Estimated by a model fitted to DFT

Q: What does ML-estimated r²SCAN+rVV10 give for TbZn(100)/vanadium dihydride (111)?
A: The work of separation is 2.7 J/m².

Task: estimate the ML-estimated r²SCAN+rVV10 result for osmium(10-10)/sodium yttrium sulfide (0001) (remark: this method failed a lab check: work of separation).
Answer: work of separation 0.6 J/m²

Q: What does ML-estimated r²SCAN+rVV10 give for P6222 NbSi2(0001) on Pm-3m YPd3(110)?
A: The work of separation is 3.8 J/m².

Q: What does ML-estimated r²SCAN+rVV10 give for ruthenium dioxide (101)/Nb3B4(001)?
A: The work of separation is 4.4 J/m².

Task: estimate the ML-estimated r²SCAN+rVV10 result for AlInAs2(112) [zincblende (110)]/germanium nitride (10-10).
Answer: work of separation 1.9 J/m²

Q: What does ML-estimated r²SCAN+rVV10 give for zirconium carbide (100)/yttrium disilicate (110) (remark: this method failed a lab check: work of separation)?
A: The work of separation is 1.5 J/m².

Task: estimate the ML-estimated r²SCAN+rVV10 result for Pm-3n V3Si(110) on Pm-3m RbHgF3(110) (remark: this method failed a lab check: work of separation).
Answer: work of separation 3.9 J/m²

Task: estimate the ML-estimated r²SCAN+rVV10 result for Ag(001) on BaO(110) (rock salt structure) (remark: this method failed a lab check: a work of adhesion's change between two substrates).
Answer: work of separation 0.9 J/m²

Q: What does ML-estimated r²SCAN+rVV10 give for Ti8C5(0001)/thallium hexachloroplatinate (111) (remark: this method failed a lab check: work of separation)?
A: The work of separation is 2.9 J/m².

Q: What does ML-estimated r²SCAN+rVV10 give for protactinium(110)/iridium monosilicide (010)?
A: The work of separation is 4.9 J/m².

Q: What does ML-estimated r²SCAN+rVV10 give for silver indium oxide (01-12)/tin dioxide (100)?
A: The work of separation is 1.2 J/m².

Q: What does ML-estimated r²SCAN+rVV10 give for molybdenum monocarbide (10-11)/Ta5N6(10-10)?
A: The work of separation is 4 J/m².

Task: estimate the ML-estimated r²SCAN+rVV10 result for vanadium nitride (100)/cubic copper(I) iodide (100) (remark: this method failed a lab check: work of separation).
Answer: work of separation 0.8 J/m²

Task: estimate the ML-estimated r²SCAN+rVV10 result for TiRe(110)/indium phosphide (100) (remark: this method failed a lab check: work of separation).
Answer: work of separation 3.4 J/m²

Q: What does ML-estimated r²SCAN+rVV10 give for Im-3m Li(110) on P4/mmm TaRu(111)?
A: The work of separation is 2.8 J/m².

Q: What does ML-estimated r²SCAN+rVV10 give for lithium sulfide (111)/BaCu4S3(010)?
A: The work of separation is 0.5 J/m².